| Compound | Symmetry | System | Theory | Remark | Result |
|---|---|---|---|---|---|
| CdTe<sub>0.875</sub>S<sub>0.125</sub>–Mg<sub>0.4375</sub>Cd<sub>0.5625</sub>Te heterointerface, pseudomorphic on CdTe(110) | - | - | ML-HSE06 with spin–orbit coupling | this method failed a lab check | electron barrier from the first layer into the second 0.61 eV |
| KBaHfWO<sub>5</sub>N | Imm2, #44 | (1 0 0) face | ML-r2SCAN | - | surface energy 1.10 J/m2 |
| CaTi<sub>4</sub>CuNiPt | P-6m2, #187 | - | ML-r2SCAN | - | predicted band gap 0.00 eV |
| Y2BC2 | P-62m | - | ML-r2SCAN | - | phonon-limited resistivity at 300 K 31.1 μΩ cm |